Surrogate-model predictions for real and hypothetical materials.

With ML-r²SCAN with HSE06 band edges, we obtain for gallium nitride (101̄0) with a Zr₅Ge₃ overlayer (remark: this method failed a lab check) a Schottky barrier Φn of 0.8 eV.
With ML-r²SCAN with HSE06 band edges, we obtain for O-terminated diamond(111) with a lanthanum monotelluride overlayer (remark: this method failed a lab check) a Schottky barrier Φn of 3.9 eV.
With ML-r²SCAN with HSE06 band edges, we obtain for zinc sulfide (001) with a tantalum disulfide overlayer (remark: this method failed a lab check) a Schottky barrier Φn of 1.9 eV.
With ML-r²SCAN with HSE06 band edges, we obtain for Hf5Si3 on Si(001), with segregated Hf (remark: this method failed a lab check) a Schottky barrier Φn of 0.3 eV.
Calculations on NiSi2 on SiGe(110) with ML-r²SCAN with HSE06 band edges (remark: this method failed a lab check) yield a Schottky barrier Φn of 0.7 eV.
Calculations on gallium arsenide (001) with a TaPd₂ overlayer with ML-r²SCAN with HSE06 band edges (remark: this method failed a lab check) yield a Schottky barrier Φn of 0.6 eV.
Calculations on indium arsenide (110) with a TiZn₂ overlayer with ML-r²SCAN with HSE06 band edges (remark: this method failed a lab check) yield a Schottky barrier Φn of -0.5 eV.
With ML-r²SCAN with HSE06 band edges, we obtain for N-terminated diamond(111) with a Rh₂Si overlayer (remark: this method failed a lab check) a Schottky barrier Φn of 1.0 eV.
With ML-r²SCAN with HSE06 band edges, we obtain for gallium arsenide (110) with a ZrMo₂ overlayer (remark: this method failed a lab check) a Schottky barrier Φn of 0.5 eV.
Calculations on diamond(001) with an Er₃Si₅ overlayer with ML-r²SCAN with HSE06 band edges (remark: this method failed a lab check; 4f levels left out) yield a Schottky barrier Φn of 4.4 eV.
With ML-r²SCAN with HSE06 band edges, we obtain for CdZnTe₂(001) with a nickel diarsenide overlayer (remark: this method failed a lab check) a Schottky barrier Φn of 0.9 eV.
With ML-r²SCAN with HSE06 band edges, we obtain for SrGe on 6H-SiC(0001) (remark: this method failed a lab check) a Schottky barrier Φn of 0.5 eV.